Output of a DFT surrogate for possibly hypothetical materials

At the ML-DFT (r2SCAN) level, the interface between Ti$_{3}$SiC$_{2}$ and Ga$_{2}$AsP(001) shows an interfacial energy per unit area (γ$_{int}$) of -0.86 J/m².

At the ML-DFT (r2SCAN) level, the interface between Ti$_{2}$AlC and In$_{2}$AsP(110) shows an interfacial energy per unit area (γ$_{int}$) of -0.31 J/m².

At the ML-DFT (r2SCAN) level, the interface between Ru$_{2}$P and Ge(100) shows an interfacial energy per unit area (γ$_{int}$) of 0.80 J/m².

At the ML-DFT (r2SCAN) level, the interface between MoB and Si(100) shows an interfacial energy per unit area (γ$_{int}$) of 1.73 J/m².

At the ML-DFT (r2SCAN) level, Ni2In on CdTe(110) shows an interfacial energy per unit area (γ$_{int}$) of 0.44 J/m².

At the ML-DFT (r2SCAN) level, the interface between Cu$_{2}$Sb and c-BN(001) shows an interfacial energy per unit area (γ$_{int}$) of 4.85 J/m².

At the ML-DFT (r2SCAN) level, the interface between TiIr and O-terminated diamond(111) shows an interfacial energy per unit area (γ$_{int}$) of -6.03 J/m².

According to ML-DFT (r2SCAN), the interface between HfGa$_{3}$ and ZnSe(001) has an interfacial energy per unit area (γ$_{int}$) of 0.55 J/m².

According to ML-DFT (r2SCAN), MgGa2 on Ge(001) has an interfacial energy per unit area (γ$_{int}$) of 0.57 J/m².

According to ML-DFT (r2SCAN), the interface between NbNi$_{3}$ and α-Ga$_{2}$O$_{3}$(0001) has an interfacial energy per unit area (γ$_{int}$) of 0.84 J/m².

At the ML-DFT (r2SCAN) level, RuO2 on GaSb(001) shows an interfacial energy per unit area (γ$_{int}$) of -2.09 J/m².

At the ML-DFT (r2SCAN) level, the interface between TiRh$_{3}$ and AlGaSb$_{2}$(110) shows an interfacial energy per unit area (γ$_{int}$) of 0.15 J/m².

According to ML-DFT (r2SCAN), the interface between ZrRuSi and Si(110) has an interfacial energy per unit area (γ$_{int}$) of 1.01 J/m².

At the ML-DFT (r2SCAN) level, the interface between ScNi$_{2}$ and ZnS(001) shows an interfacial energy per unit area (γ$_{int}$) of -0.30 J/m².

According to ML-DFT (r2SCAN), the interface between IrGe and GaN(000$\bar{1}$) has an interfacial energy per unit area (γ$_{int}$) of 1.56 J/m².

According to ML-DFT (r2SCAN), HfOs on SiGe(110) has an interfacial energy per unit area (γ$_{int}$) of 1.00 J/m².

At the ML-DFT (r2SCAN) level, the interface between Cu$_{2}$Sb and AlGaN$_{2}$(0001) shows an interfacial energy per unit area (γ$_{int}$) of 1.35 J/m².

At the ML-DFT (r2SCAN) level, the interface between ScIn$_{3}$ and c-BN(110) shows an interfacial energy per unit area (γ$_{int}$) of 3.00 J/m².

At the ML-DFT (r2SCAN) level, V3Ir on 4H-SiC(000-1) shows an interfacial energy per unit area (γ$_{int}$) of 2.07 J/m².

At the ML-DFT (r2SCAN) level, the interface between LaIr$_{2}$ and β-Ga$_{2}$O$_{3}$($\bar{2}$01) shows an interfacial energy per unit area (γ$_{int}$) of -1.30 J/m².

According to ML-DFT (r2SCAN), the interface between ScAs and ZnSe(001) has an interfacial energy per unit area (γ$_{int}$) of 0.00 J/m².

According to ML-DFT (r2SCAN), the interface between VP and ZnO(10$\bar{1}$0) has an interfacial energy per unit area (γ$_{int}$) of 1.10 J/m².

At the ML-DFT (r2SCAN) level, the interface between ZrSi$_{2}$ and AlGaAs$_{2}$(110) shows an interfacial energy per unit area (γ$_{int}$) of 0.65 J/m².

At the ML-DFT (r2SCAN) level, the interface between NiB and β-Ga$_{2}$O$_{3}$(100) shows an interfacial energy per unit area (γ$_{int}$) of 1.43 J/m².

According to ML-DFT (r2SCAN), the interface between PdTe and AlGaN$_{2}$(0001) has an interfacial energy per unit area (γ$_{int}$) of 1.39 J/m².

At the ML-DFT (r2SCAN) level, the interface between C$_{49}$-TiSi$_{2}$ and β-Ga$_{2}$O$_{3}$(100) shows an interfacial energy per unit area (γ$_{int}$) of -1.55 J/m².

According to ML-DFT (r2SCAN), the interface between HfMo$_{2}$ and SiGe(110) has an interfacial energy per unit area (γ$_{int}$) of 0.30 J/m².

According to ML-DFT (r2SCAN), the interface between La$_{4}$Rh$_{3}$ and CdTe(001) has an interfacial energy per unit area (γ$_{int}$) of -1.12 J/m².

According to ML-DFT (r2SCAN), the interface between Ta$_{2}$C and InP(110) has an interfacial energy per unit area (γ$_{int}$) of 1.06 J/m².

At the ML-DFT (r2SCAN) level, the interface between ScRe$_{2}$ and 3C-SiC(100) shows an interfacial energy per unit area (γ$_{int}$) of 1.66 J/m².

At the ML-DFT (r2SCAN) level, the interface between ScNiSi and CdZnTe$_{2}$(001) shows an interfacial energy per unit area (γ$_{int}$) of 0.31 J/m².

According to ML-DFT (r2SCAN), the interface between GdSi and c-BN(001) has an interfacial energy per unit area (γ$_{int}$) of 3.20 J/m².